compound; method; remark; estimated Tauc gap [eV]
amorphous Ge36Zn28Ga18W18 oxide; ML-r²SCAN with HSE06's shift; "a learned potential made the glass; this method failed a lab check"; 4.2
amorphous Y₀.₆₇S₀.₁₈Ga₀.₁₅; ML-r²SCAN with HSE06's shift; "a learned potential made the glass; this method failed a lab check"; 2.5
amorphous Hf₀.₇₇Ta₀.₁₂Y₀.₀₈Si₀.₀₃O₂.₀₂; ML-r²SCAN with HSE06's shift; "a learned potential made the glass; this method failed a lab check"; 5.1
amorphous Al86Bi14 oxide; ML-r²SCAN with HSE06's shift; "a learned potential made the glass; this method failed a lab check"; 4.5
amorphous Ti₀.₅₃Hf₀.₃₁Si₀.₁₆Ox; ML-r²SCAN with HSE06's shift; "a learned potential made the glass; this method failed a lab check"; 4.2
amorphous Sb39Ge39Te16Se6; ML-r²SCAN with HSE06's shift; "a learned potential made the glass; this method failed a lab check"; 0.3
amorphous Se₀.₅₃Sb₀.₄₂Ge₀.₀₅; ML-r²SCAN with HSE06's shift; "a learned potential made the glass; this method failed a lab check"; 1.1
amorphous Si₀.₇₁Ti₀.₂₉Ox; ML-r²SCAN with HSE06's shift; "a learned potential made the glass; this method failed a lab check"; 4.8
amorphous Ge₀.₅₈S₀.₁₈W₀.₁₃Sb₀.₁₁; ML-r²SCAN with HSE06's shift; "a learned potential made the glass; this method failed a lab check"; 0.7
amorphous Te₀.₄₈S₀.₃Ge₀.₁₄Sb₀.₀₈; ML-r²SCAN with HSE06's shift; "a learned potential made the glass; this method failed a lab check"; 0.9
amorphous Zr₀.₇₇Y₀.₁₄Sc₀.₀₉O₁.₈₉; ML-r²SCAN with HSE06's shift; "a learned potential made the glass; this method failed a lab check"; 5.1
amorphous silicon calcium zirconium oxynitride (Si₀.₆Ca₀.₂₆Zr₀.₁₄O₀.₈₇N₀.₅₈); ML-r²SCAN with HSE06's shift; "a learned potential made the glass; this method failed a lab check"; 4.0